Learned estimates of DFT results for real and hypothetical materials

## Sc-Ir-Pd-Ag compound Sc4IrPd2Ag (R-3m)
ML-r2SCAN meta-GGA results
C13: 89 GPa

## tantalum nickel boride (TaNi4B5) (P4/mmm)
ML-r2SCAN meta-GGA results
plasmonic figure of merit −ε′/ε″ at 633 nm: 0.1

## CaCsSeO2 (P-1)
ML-r2SCAN+SOC results
spin splitting of the valence band: 0.0 meV

## PtCoO2 (0001) on top of ThSiO4 (110), lattice match 3
ML-r2SCAN+rVV10 with HSE06 band edges results
remark: this method failed a lab check
p-type Schottky barrier: 3.7 eV